Q: What does ML-r2SCAN and r2SCAN+rVV10 give for Ge2TeS (P21/m, No. 11)?
A: The ε∞ is 21.7.

Task: estimate the ML-HSE06+SOC result for the junction between AlxGa1−xSb (x = 0.625) and Zn0.875Mg0.125S0.5Se0.5 on a (110) InP substrate (remark: this method failed a lab check).
Answer: conduction band discontinuity ΔEc (positive if higher in Zn0.875Mg0.125S0.5Se0.5) -0.40 eV

Task: estimate the ML-r²SCAN result for a Re2P/Si (111) Schottky junction.
Answer: interfacial energy 1.14 J/m²

Task: estimate the ML-r²SCAN result for Y2Al2In3 (C2/m, No. 12).
Answer: shear elastic modulus 41.4 GPa

Task: estimate the ML-r²SCAN result for LaNiCuGa5 (Pma2, No. 28).
Answer: predicted bandgap energy 0.00 eV

Q: What does ML-r²SCAN give for titanium containing dissolved hafnium at 500 kelvin?
A: The grain boundary segregation free energy is -0.15 eV.

Q: What does ML-HSE give for LiPdF5 (C2/c, No. 15)?
A: The predicted bandgap energy is 2.90 eV.

Task: estimate the ML-DD-RSH-CAM result for a C-on-O substitution (C(O)) in tin dioxide (Pbcn, No. 60) (remark: further charges may be stable).
Answer: E(-1/0) - E_VBM 4.06 eV

Q: What does ML-r2SCAN with HSE06 band edges give for a Zr interstitial (Zr(i)) in Bi6ZrO8(PO4)2 (C2, No. 5) (remark: further charges may be stable)?
A: The E(0/+1) - E_VBM is 3.83 eV.

Task: estimate the ML-r²SCAN result for a Sc5Si3/β-Ga2O3 (001) Schottky junction.
Answer: interfacial energy -3.55 J/m²

Q: What does ML-r²SCAN give for Sr3Si4P6 (P21/m, No. 11) (at a temperature of 300 K)?
A: The κ_lat without phonon-isotope scattering is 1.98 W/(m·K).

Q: What does ML-r2SCAN+rVV10 give for P63/mmc Mg(10-10) on P4/nmm SrHCl(001) (remark: this method failed a lab check)?
A: The work of separation W_sep is 0.24 J/m².

Q: What does ML-r²SCAN give for the (100) facet of CaMg6TeS2O16 (P1, No. 1)?
A: The valence band maximum below the vacuum level is 6.45 eV.

Q: What does ML-r²SCAN give for Ba3Ir4Sn4 (I-43m, No. 217)?
A: The shear elastic modulus is 39.3 GPa.

Q: What does ML-r2SCAN+rVV10 give for amorphous Al57Si29B14 oxide (remark: a learned potential made the glass)?
A: The mass density is 2.66 g/cc.

Task: estimate the ML-r²SCAN result for BaPdV2O8 (P-3).
Answer: electron effective mass m* 6.4 m0